At the ML-r²SCAN+rVV10 level, PbF2(111) with an Os(0001) overlayer (remark: this method failed a lab check) shows an ideal work of separation (W_sep) of 0.90 J m-2.

According to ML-r²SCAN+rVV10, Pb(001) on Si-ended Mo3Si(110) (A15 structure) (remark: this method failed a lab check) has an ideal work of separation (W_sep) of 1.37 J m-2.

At the ML-r²SCAN+rVV10 level, BeAl2O4(100) with a Pt3Sn(111) overlayer (remark: this method failed a lab check) shows an ideal work of separation (W_sep) of 1.66 J m-2.

According to ML-r²SCAN+rVV10, polar orthorhombic hafnia-type HfO2(100) with a Ga(010) overlayer (remark: this method failed a lab check) has an ideal work of separation (W_sep) of 0.88 J m-2.

According to ML-r²SCAN+rVV10, LiNbO3(11−20) with a Pt(001) overlayer (remark: this method failed a lab check) has an ideal work of separation (W_sep) of 1.17 J m-2.

At the ML-r²SCAN+rVV10 level, Y2Si2O7(110) with a Ce(001) overlayer (remark: this method failed a lab check) shows an ideal work of separation (W_sep) of 1.28 J m-2.

At the ML-r²SCAN+rVV10 level, Mo-terminated Mo3Si(110) with a Ca(111) overlayer (remark: this method failed a lab check) shows an ideal work of separation (W_sep) of 2.36 J m-2.

According to ML-r²SCAN+rVV10, MgCO3(10−14) with a Sb(0001) overlayer (remark: this method failed a lab check) has an ideal work of separation (W_sep) of 0.24 J m-2.

According to ML-r²SCAN+rVV10, ThO2(111) with a Cu(111) overlayer (remark: this method failed a lab check) has an ideal work of separation (W_sep) of 0.94 J m-2.

According to ML-r²SCAN+rVV10, CuZn(110) on Y2SiO5(001) (X2 oxyorthosilicate structure) (remark: this method failed a lab check) has an ideal work of separation (W_sep) of 0.93 J m-2.

According to ML-r²SCAN+rVV10, YTaO4(010) with an Ag(001) overlayer (remark: this method failed a lab check) has an ideal work of separation (W_sep) of 0.55 J m-2.

According to ML-r²SCAN+rVV10, Mo2C(101) with a Nb(110) overlayer (remark: this method failed a lab check) has an ideal work of separation (W_sep) of 4.69 J m-2.

According to ML-r²SCAN+rVV10, ZnO(11−20) with a Ta(110) overlayer (remark: this method failed a lab check) has an ideal work of separation (W_sep) of 2.84 J m-2.

According to ML-r²SCAN+rVV10, Tl(0001) on CaF2(110) (fluorite structure) (remark: this method failed a lab check) has an ideal work of separation (W_sep) of 0.36 J m-2.

According to ML-r²SCAN+rVV10, Pd(111) on TiSi(110) (FeB structure) (remark: this method failed a lab check) has an ideal work of separation (W_sep) of 4.11 J m-2.

At the ML-r²SCAN+rVV10 level, CuAlO2(01−12) with a Re(0001) overlayer (remark: this method failed a lab check) shows an ideal work of separation (W_sep) of 1.62 J m-2.

At the ML-r²SCAN+rVV10 level, NiGe(011) with a Hf(0001) overlayer (remark: this method failed a lab check) shows an ideal work of separation (W_sep) of 3.59 J m-2.

According to ML-r²SCAN+rVV10, Cr(110) on Mo2N(100) (anti-anatase structure) (remark: this method failed a lab check) has an ideal work of separation (W_sep) of 3.88 J m-2.

According to ML-r²SCAN+rVV10, MgF2(100) with a Pb(111) overlayer (remark: this method failed a lab check) has an ideal work of separation (W_sep) of 0.21 J m-2.

According to ML-r²SCAN+rVV10, WB(110) with a Mg(0001) overlayer (remark: this method failed a lab check) has an ideal work of separation (W_sep) of 2.28 J m-2.

At the ML-r²SCAN+rVV10 level, MoO3(100) with a CuPd(110) overlayer (remark: this method failed a lab check) shows an ideal work of separation (W_sep) of 0.81 J m-2.

At the ML-r²SCAN+rVV10 level, Ru(0001) on MgSiN2(100) (β-NaFeO2 structure) (remark: this method failed a lab check) shows an ideal work of separation (W_sep) of 2.56 J m-2.

According to ML-r²SCAN+rVV10, Nb2C(01−12) with an In(101) overlayer (remark: this method failed a lab check) has an ideal work of separation (W_sep) of 2.72 J m-2.

At the ML-r²SCAN+rVV10 level, ThO2(110) with a Cr(110) overlayer (remark: this method failed a lab check) shows an ideal work of separation (W_sep) of 1.54 J m-2.

At the ML-r²SCAN+rVV10 level, YAlO3(001) with a CuAu(101) overlayer (remark: this method failed a lab check) shows an ideal work of separation (W_sep) of 1.11 J m-2.

According to ML-r²SCAN+rVV10, YB6(111) with a Cr(110) overlayer (remark: this method failed a lab check) has an ideal work of separation (W_sep) of 3.16 J m-2.

According to ML-r²SCAN+rVV10, C49-type TiSi2(001) with a CuPd(110) overlayer (remark: this method failed a lab check) has an ideal work of separation (W_sep) of 3.78 J m-2.

At the ML-r²SCAN+rVV10 level, TiC(001) with a Nb(110) overlayer (remark: this method failed a lab check) shows an ideal work of separation (W_sep) of 3.78 J m-2.

At the ML-r²SCAN+rVV10 level, VSi2(11−21) with an Ag(111) overlayer (remark: this method failed a lab check) shows an ideal work of separation (W_sep) of 2.06 J m-2.

At the ML-r²SCAN+rVV10 level, TiO2-terminated SrTiO3(001) with an Au(111) overlayer (remark: this method failed a lab check) shows an ideal work of separation (W_sep) of 0.84 J m-2.

At the ML-r²SCAN+rVV10 level, WSi2(101) with a CuPd(110) overlayer (remark: this method failed a lab check) shows an ideal work of separation (W_sep) of 3.79 J m-2.

According to ML-r²SCAN+rVV10, C54-type TiSi2(010) with a Ni(111) overlayer (remark: this method failed a lab check) has an ideal work of separation (W_sep) of 4.13 J m-2.